Estimated by a model fitted to DFT

Calculations on the C54-type titanium disilicide (010)–bismuth(0001) interface with ML-estimated r²SCAN+rVV10 (remark: this method has passed no lab check, and failed one on pairs that react) yield a W_sep of 0.93 J m⁻².

With ML-estimated r²SCAN+rVV10, we obtain for Y2BiO2(103)/Ti5Te4(110) a W_sep of 0.77 J m⁻².

Calculations on the indium tantalate (010)–barium(110) interface with ML-estimated r²SCAN+rVV10 (remark: this method failed a lab check: a work of adhesion's change between two substrates) yield a W_sep of 2.25 J m⁻².

Calculations on Sc3InN(110)/ferroelectric orthorhombic zirconia(110) with ML-estimated r²SCAN+rVV10 (remark: this method failed a lab check: work of separation) yield a W_sep of 2.38 J m⁻².

With ML-estimated r²SCAN+rVV10, we obtain for zinc gallium selenide (100)/zinc germanium nitride (010) a W_sep of 0.44 J m⁻².

With ML-estimated r²SCAN+rVV10, we obtain for tin dioxide (100)/sodium sulfide (110) a W_sep of 1.09 J m⁻².

With ML-estimated r²SCAN+rVV10, we obtain for hexagonal carbon(0001)/tantalum nitride (10-10) (P-6m2) a W_sep of 0.53 J m⁻².

With ML-estimated r²SCAN+rVV10, we obtain for tantalum disilicide (10-10)/lanthanum antimonide (100) a W_sep of 1.75 J m⁻².

With ML-estimated r²SCAN+rVV10, we obtain for bismuth sulfide (100)/InGaSb2(100) [zincblende (110)] a W_sep of 0.34 J m⁻².

Calculations on CsAgO(110)/magnesium chloride (0001) with ML-estimated r²SCAN+rVV10 yield a W_sep of 0.22 J m⁻².

With ML-estimated r²SCAN+rVV10, we obtain for Fd-3m LaRu2(111) on P6322 BaAl2O4(0001) (remark: this method failed a lab check: work of separation) a W_sep of 2.28 J m⁻².

Calculations on tantalum nitride (10-11) (P-62m)/Ni3Sn4(20-1) with ML-estimated r²SCAN+rVV10 yield a W_sep of 2.21 J m⁻².

Calculations on P213 PtAl(100) on R-3m LiPb(01-12) with ML-estimated r²SCAN+rVV10 yield a W_sep of 1.66 J m⁻².

Calculations on P6/mmm HfB2(0001) on Pm-3m ScAl3(110) with ML-estimated r²SCAN+rVV10 yield a W_sep of 3.61 J m⁻².

With ML-estimated r²SCAN+rVV10, we obtain for rhenium(0001)/vanadium dihydride (111) a W_sep of 4.19 J m⁻².

With ML-estimated r²SCAN+rVV10, we obtain for ScPd3(111)/indium bismuthide (001) a W_sep of 1.77 J m⁻².

With ML-estimated r²SCAN+rVV10, we obtain for TlErS2(0001)/germanium(110) a W_sep of 0.36 J m⁻².

With ML-estimated r²SCAN+rVV10, we obtain for the rutile-type germanium dioxide (100)–CuZn(110) interface (remark: this method failed a lab check: a work of adhesion's change between two substrates) a W_sep of 1.19 J m⁻².

Calculations on P4132 Ta3Al2C(110) on Cmcm Fe3Al2Si4(010) with ML-estimated r²SCAN+rVV10 yield a W_sep of 4.16 J m⁻².

Calculations on RbLaO2(10-14)/magnesium indium sulfide (100) with ML-estimated r²SCAN+rVV10 yield a W_sep of 0.79 J m⁻².

Calculations on NdGa2(10-12)/cubic lead titanate (110) with ML-estimated r²SCAN+rVV10 (remark: this method failed a lab check: work of separation) yield a W_sep of 2.17 J m⁻².

Calculations on palladium(111)/copper monotelluride (001) with ML-estimated r²SCAN+rVV10 yield a W_sep of 1.59 J m⁻².

With ML-estimated r²SCAN+rVV10, we obtain for niobium arsenide (101)/lanthanum oxysulfide (01-11) (remark: this method failed a lab check: work of separation) a W_sep of 1.22 J m⁻².

With ML-estimated r²SCAN+rVV10, we obtain for Si2CN4(100)/TaRuSb(110) a W_sep of 1.68 J m⁻².

With ML-estimated r²SCAN+rVV10, we obtain for niobium disilicide (10-11)/rhombohedral gallium oxide (01-12) (remark: this method failed a lab check: work of separation) a W_sep of 1.88 J m⁻².

With ML-estimated r²SCAN+rVV10, we obtain for Pnma Ni2Si(101) on I4/m Ti5Se4(110) a W_sep of 1.88 J m⁻².

Calculations on AlB2-type yttrium disilicide (11-20)/Ta2GaC(0001) with ML-estimated r²SCAN+rVV10 yield a W_sep of 3.4 J m⁻².

Calculations on nickel(100)/potassium tantalate (100) with ML-estimated r²SCAN+rVV10 (remark: this method failed a lab check: work of separation) yield a W_sep of 0.52 J m⁻².

With ML-estimated r²SCAN+rVV10, we obtain for Ti6O(0001)/barium indate (100) (remark: this method failed a lab check: work of separation) a W_sep of 4.24 J m⁻².

Calculations on aluminum(100)/germanium(110) with ML-estimated r²SCAN+rVV10 (remark: this method failed a lab check: work of separation) yield a W_sep of 1.83 J m⁻².

Calculations on Fm-3m Ir(111) on Cmc21 K2S3(010) with ML-estimated r²SCAN+rVV10 (remark: this method failed a lab check: work of separation) yield a W_sep of 2.07 J m⁻².

Calculations on ZrCoBi(110)/RbSmS2(10-14) with ML-estimated r²SCAN+rVV10 yield a W_sep of 1.09 J m⁻².